Properties predicted by machine learning.

With ML-r2SCAN+rVV10, we obtain for Cu2GaBS4 in No. 121 an elastic stiffness constant C66 of 68 GPa. Calculations on Ni5Ga4Ge in No. 83 with ML-r²SCAN yield an elastic stiffness constant C66 of 60 GPa. With ML-r²SCAN, we obtain for Ca2Pd4GeSb3 in No. 115 an elastic stiffness constant C66 of 18 GPa. Calculations on ScZnPt6 in No. 123 with ML-r²SCAN yield an elastic stiffness constant C66 of 109 GPa. With ML-r²SCAN, we obtain for Nb15In5Bi16Pd4 in No. 12 an elastic stiffness constant C66 of 37 GPa. Calculations on Sc2ZnSiO6 in Cm with ML-r2SCAN+rVV10 yield an elastic stiffness constant C66 of 49 GPa. Calculations on Nb6U5Ir in No. 8 with ML-r²SCAN yield an elastic stiffness constant C66 of 49 GPa. With ML-r²SCAN, we obtain for Sc5Mn2P in No. 140 an elastic stiffness constant C66 of 40 GPa. Calculations on Pd2RhP in Amm2 with ML-r²SCAN yield an elastic stiffness constant C66 of 68 GPa. With ML-r²SCAN, we obtain for Zr2IrPtSi in No. 12 an elastic stiffness constant C66 of 92 GPa. With ML-r²SCAN, we obtain for VSn2B2 in No. 127 an elastic stiffness constant C66 of 74 GPa. With ML-r²SCAN, we obtain for CsAgC2 in No. 123 an elastic stiffness constant C66 of 8 GPa. Calculations on Rh4Sn3Si in No. 6 with ML-r²SCAN yield an elastic stiffness constant C66 of 80 GPa. Calculations on Ba2OS in I-42d with ML-r²SCAN yield an elastic stiffness constant C66 of 20 GPa. Calculations on SbP15 in No. 2 with ML-r2SCAN+rVV10 yield an elastic stiffness constant C66 of 20 GPa. Calculations on Hg2SnO2Cl2 in No. 139 with ML-r²SCAN yield an elastic stiffness constant C66 of 34 GPa.